Properties predicted by machine learning for possibly hypothetical materials

Compound & Symmetry & Case & Theory & Result \\
\hline
cubic Mn4P6N12S & I-43m, cubic & - & ML-DFT-r2SCAN & arithmetic mean of the phonon frequencies 541 cm-1 \\
RhNiP & P-62m & - & ML-DFT-r2SCAN & imaginary part of the interband dielectric function at 0.5 eV 40.0 \\
tetragonal AgCu2TaS4 & P-42m, tetragonal & - & ML-DFT-r2SCAN & arithmetic mean of the phonon frequencies 199 cm-1 \\
monoclinic Cu2ZnGeSe2S2 & C2, monoclinic & - & ML-DFT-HSE06 & total magnetic moment per atom 0.000 μB/atom \\
trigonal trimagnesium diphosphide & P-3m1, trigonal & evaluated at temperature T = 300 K & ML-DFT-r2SCAN & percent of lattice heat conduction due to interband phonon tunneling 11.6 \\
Al0.875Ga0.125As0.9375Sb0.0625/GaAs, (110) orientation, at the in-plane lattice constant of Ge & - & - & ML-HSE06 + spin-orbit coupling & estimated bandgap of GaAs 1.30 eV \\
monoclinic N10H16Ga2 & P21/c, monoclinic & - & ML-DFT-r2SCAN & bandgap (r2SCAN, SOC not included) 3.84 eV \\
tetragonal Pd3P2 & I4/mmm, tetragonal & - & ML-DFT-r2SCAN & average sound velocity 2.36 km/s \\
CaBeRh2O5 & C2 & - & ML-DFT-r2SCAN & total magnetic moment per atom 0.000 μB/atom \\
YTi21As4N20 & P63/mmc & - & ML-DFT-r2SCAN & θD (from mean phonon frequency) 707 K \\
Al0.4375Ga0.5625As0.6875P0.3125/GaP, (001) orientation, at the in-plane lattice constant of Zn0.5625Mg0.4375S & - & - & ML-HSE06 + spin-orbit coupling & estimated bandgap of Al0.4375Ga0.5625As0.6875P0.3125 1.85 eV \\
triclinic Rb3Cu2AgBi2 & P-1, triclinic & - & ML-r2SCAN+rVV10 shifted to the HSE06 gap & α_dir(589 nm) 11.2 per μm \\